Output of a DFT surrogate for possibly hypothetical materials:

[ML-r2SCAN shifted to the HSE06 gap] trigonal Nb1 O6 Sb1 Sr1 in P-31c: static electronic birefringence = 0.120
[ML-r2SCAN+rVV10 shifted to the HSE06 gap] Na3BaPb2BiSb2 in P21: static electronic birefringence = 0.51
[ML-r2SCAN+U shifted to the HSE06 gap] tetragonal Mn9 O23 Sr12 in P42_12: static electronic birefringence = 0.089
[ML-r2SCAN+U shifted to the HSE06 gap] rhombohedral F12 Fr2 Rb1 V3 in R-3m: static electronic birefringence = 0.034